At the ML-r2SCAN+rVV10 level, rhombohedral InSe (0001) on top of CaCd2P2 (0001) (remark: this method failed a lab check) shows an ideal work of separation of 0.40 J/m2.
At the ML-r2SCAN+rVV10 level, Bi12SiO20 (100) on top of CuGaSe2 (101), coincidence cell 2 (remark: this method failed a lab check) shows an ideal work of separation of 0.67 J/m2.